| compound | theory | ΔG_seg at grain boundaries [eV] |
|---|---|---|
| Hg in Cu at 450 K | ML-r2SCAN | -0.5 |